Task: estimate the ML-r2SCAN meta-GGA result for GSO (gadolinium oxyorthosilicate) (temp. 300 K).
Answer: κ_lat without phonon-isotope scattering 2.28 W/(m K)

Task: estimate the ML-r²SCAN+rVV10 result for BaTbAgO₃ [#63] (temp. 300 K).
Answer: κ_lat without phonon-isotope scattering 3.4 W/(m K)

Task: estimate the ML-r2SCAN meta-GGA result for Bi₂TeSe₅ [#2] (temp. 300 K).
Answer: κ_lat without phonon-isotope scattering 0.74 W/(m K)

Task: estimate the ML-r²SCAN+rVV10 result for K₂Na₄Be₂O₅ [#1].
Answer: isotopically pure average lattice thermal conductivity at 300 K (r2SCAN, BTE) 2.04 W/(m K)

Q: What does ML-r2SCAN meta-GGA give for K₁₀Li₂VGa₁₆Co₃ [#1]?
A: The isotopically pure average lattice thermal conductivity at 300 K (r2SCAN, BTE) is 0.77 W/(m K).

Task: estimate the ML-r2SCAN meta-GGA result for PbGe₃Te₄ [#160] (temperature: 300).
Answer: isotopically pure average lattice thermal conductivity at 300 K (r2SCAN, BTE) 1.23 W/(m K)

Q: What does ML-r²SCAN+rVV10 give for CuNiAsS₃ [#19]?
A: The isotopically pure average lattice thermal conductivity at 300 K (r2SCAN, BTE) is 3.9 W/(m K).

Task: estimate the ML-r2SCAN meta-GGA result for FrH₂AsO₄ [#43] (temperature: 300).
Answer: isotopically pure average lattice thermal conductivity at 300 K (r2SCAN, BTE) 0.89 W/(m K)

Task: estimate the ML-r²SCAN+rVV10 result for Lu₆Cd₂CuSbSe₁₃ [#43].
Answer: isotopically pure average lattice thermal conductivity at 300 K (r2SCAN, BTE) 0.87 W/(m K)

Q: What does ML-r²SCAN+rVV10 give for HgCdS₂ [#115] (temp. 300 K)?
A: The κ_lat without phonon-isotope scattering is 1.09 W/(m K).

Q: What does ML-r2SCAN meta-GGA give for MgSc2Se4 [Fd-3m]?
A: The isotopically pure average lattice thermal conductivity at 300 K (r2SCAN, BTE) is 6.9 W/(m K).

Q: What does ML-r2SCAN meta-GGA give for Ca₄RhSbO₈ [#65] (temp. 300 K)?
A: The κ_lat without phonon-isotope scattering is 4.5 W/(m K).

Task: estimate the ML-r²SCAN+U result for BaCaMnO₄ [#1] (temp. 300 K).
Answer: κ_lat without phonon-isotope scattering 2.46 W/(m K)

Task: estimate the ML-r2SCAN meta-GGA result for Gd₂TeS₂ [#62] (temperature: 300).
Answer: isotopically pure average lattice thermal conductivity at 300 K (r2SCAN, BTE) 2.01 W/(m K)

Q: What does ML-r2SCAN meta-GGA give for Ca(N₃)₂ (calcium azide) [#70]?
A: The isotopically pure average lattice thermal conductivity at 300 K (r2SCAN, BTE) is 2.30 W/(m K).

Task: estimate the ML-r2SCAN meta-GGA result for RbNa2Cu3As2 [P-1].
Answer: isotopically pure average lattice thermal conductivity at 300 K (r2SCAN, BTE) 1.00 W/(m K)